Surrogate-model predictions

formula; space group; case; theory; remark; result
wurtzite AlN; -; (V_N + V_N) complex; surrogate DFT-HSE06; -; association energy (> 0 is attractive) for V_N⁻ + V_N⁻ → (V_N-V_N)²⁻ 0.97 eV
InGaZnO4; P2/m; (P_O + Na_Zn) complex, atomically ordered alloy; ML-predicted DFT-HSE06; shallow levels aren't counted; (2-/-) double acceptor level above the valence band 2.76 eV
monoclinic ZrO2; -; (Ta_Zr + In_Zr) complex; surrogate DFT-HSE06; -; association energy (> 0 is attractive) for Fermi energy at the conduction band edge 0.06 eV
β-Si3N4; -; (K_i + C_N) complex; estimated DFT-HSE06; shallow levels aren't counted; (2-/0) transition level above the valence band 5.39 eV
zinc-blende ZnS; F-43m; (W_Zn + Si_S) complex; ML-DFT-HSE06; -; association energy (> 0 is attractive) for Si_S⁰ + W_Zn⁺ → (Si_S-W_Zn)⁺ 1.87 eV
quartz (SiO2); P3_221; (Zn_Si + Be_Si) complex; surrogate DFT-HSE06; shallow levels aren't counted; (4-/3-) transition level above the valence band 4.71 eV
CaF2; Fm-3m; K on Ca's site next to Re on Ca's site; ML-estimated DFT-HSE06; -; association energy (> 0 is attractive) for K_Ca⁻ + Re_Ca²⁺ → (K_Ca-Re_Ca)⁺ 0.94 eV
ordered Hf0.5Zr0.5O2; Pc; (W_Zr + Be_Zr) complex, atomically ordered alloy; surrogate DFT-HSE06; shallow levels aren't counted; (2+/3+) triple donor level above the valence band 0.6 eV
C-type Y2O3; -; (S_O + Ge_Y) complex; ML-DFT-HSE06; -; association energy (> 0 is attractive) for Ge_Y²⁻ + S_O⁰ → (Ge_Y-S_O)²⁻ 1.2 eV
monoclinic HfO2; -; (Ca_Hf + Be_Hf) complex; ML-predicted DFT-HSE06; -; association energy (> 0 is attractive) for Be_Hf⁰ + Ca_Hf⁰ → (Be_Hf-Ca_Hf)⁰ 1.64 eV
tetragonal SrTiO3; I4/mcm; B on Ti's site next to Si on Ti's site; estimated DFT-HSE06; shallow levels aren't counted; (-/0) acceptor level below the conduction band 2.77 eV
MgO; Fm-3m; Li on Mg's site next to interstitial N; estimated DFT-HSE06; shallow levels aren't counted; (2-/-) double acceptor level above the valence band 3.79 eV
diamond-cubic Ge; Fd-3m; Ga on Ge's site next to interstitial Mn; ML-predicted DFT-HSE06; shallow levels aren't counted; (0/+) donor level above the valence band 0.55 eV
α-quartz GeO2; -; migration of the N interstitial, q = +1; ML-estimated DFT-r2SCAN; -; migration barrier 1.37 eV
rhombohedral YOF; -; migration of the Fe interstitial, q = 0; surrogate DFT-HSE06; -; migration barrier 1.62 eV
cubic Sc2O3; Ia-3; (Be_i + F_O) complex; ML-estimated DFT-HSE06; -; association energy (> 0 is attractive) for Fermi energy at mid-gap -0.52 eV
monoclinic Ga2O3; -; (Sc_Ga + C_O) complex; estimated DFT-HSE06; shallow levels aren't counted; (2-/-) double acceptor level above the valence band 3.91 eV
3C-SiC; -; migration of the As_C–V_C pair, q = -1; ML-estimated DFT-r2SCAN; -; migration barrier 4.54 eV
alpha-Al2O3; -; (Fe_i + Si_Al) complex; ML-predicted DFT-HSE06; shallow levels aren't counted; (3+/4+) transition level above the valence band 1.05 eV
diamond cubic Si; -; complex formed by a vanadium interstitial and a monovacancy; estimated DFT-HSE06; shallow levels aren't counted; (0/+) donor level above the valence band 0.35 eV
rutile TiO2; -; migration of the Ta interstitial, q = +5; ML-estimated DFT-r2SCAN; -; migration barrier 1.29 eV
C; Fd-3m; Bi on C's site next to interstitial N; ML-DFT-HSE06; shallow levels aren't counted; (2-/-) double acceptor level above the valence band 4.95 eV
rhombohedral LaAlO3; R-3c; Hf on La's site next to P on O's site; ML-estimated DFT-HSE06; -; association energy (> 0 is attractive) for Hf_La⁺ + P_O⁺ → (Hf_La-P_O)²⁺ 0.61 eV
molybdenite (MoS2); P6_3/mmc; (N_i + Fe_Mo) complex; ML-DFT-HSE06; -; association energy (> 0 is attractive) for neutral defects 0.27 eV